film of MoSe2(0001) (P63/mmc) on SmRh(110) (Pm-3m)
functional: ML-r2SCAN+rVV10
remark: this method failed a lab check
work of separation: 1.20 J/m²

film of MoP(0001) (P-6m2) on TlF(100) (Pbcm)
functional: ML-r2SCAN+rVV10
remark: this method failed a lab check
work of separation: 1.14 J/m²

film of Pt(100) (Fm-3m) on ZnGa2Se4(100) (I-4)
functional: ML-r2SCAN+rVV10
remark: this method failed a lab check
work of separation: 2.19 J/m²

film of TiIr3(111) (Pm-3m) on KLaS2(0001) (R-3m)
functional: ML-r2SCAN+rVV10
remark: this method failed a lab check
work of separation: 0.39 J/m²

film of In(101) (I4/mmm) on CuS2(110) (Pa-3)
functional: ML-r2SCAN+rVV10
remark: this method failed a lab check
work of separation: 1.20 J/m²

film of ThP(100) (Fm-3m) on GeAsS(001) (Pnna), coincidence cell 2
functional: ML-r2SCAN+rVV10
remark: this method failed a lab check
work of separation: 0.88 J/m²

Cmcm CaAg(010) on P3121 AlAsO4(0001)
functional: ML-r2SCAN+rVV10
remark: this method failed a lab check
work of separation: 2.50 J/m²

I-42d CuBSe2(110) on R-3c ScBO3(10-14)
functional: ML-r2SCAN+rVV10
remark: this method failed a lab check
work of separation: 0.64 J/m²

film of Ba3In2O6(001) (I4/mmm) on CsPbBr3(100) (Pm-3m)
functional: ML-r2SCAN+rVV10
remark: this method failed a lab check
work of separation: 0.77 J/m²

film of Ta2B(001) (I4/mcm) on CuAl(001) (C2/m), coincidence cell 3
functional: ML-r2SCAN+rVV10
remark: this method failed a lab check
work of separation: 4.14 J/m²

P4/mmm FeNi(101) on Fm-3m SrS(100)
functional: ML-r2SCAN+rVV10
remark: this method failed a lab check
work of separation: 1.08 J/m²

film of SiO2(101) (I-42d) on ScPt(110) (Pm-3m)
functional: ML-r2SCAN+rVV10
remark: this method failed a lab check
work of separation: 2.63 J/m²

Pm-3m FeCo(110) on I-42d CuGaS2(110)
functional: ML-r2SCAN+rVV10
remark: this method failed a lab check
work of separation: 2.00 J/m²

film of Ge4As2Te7(0001) (R-3m) on BeS(110) (F-43m)
functional: ML-r2SCAN+rVV10
remark: this method failed a lab check
work of separation: 0.22 J/m²

film of CuInS2(101) (I-42d) on Ca2Ta2O7(110) (Fd-3m)
functional: ML-r2SCAN+rVV10
remark: this method failed a lab check
work of separation: 0.73 J/m²

film of Cs2S3(110) (Cmc21) on ScPtSb(110) (F-43m)
functional: ML-r2SCAN+rVV10
remark: this method failed a lab check
work of separation: 0.72 J/m²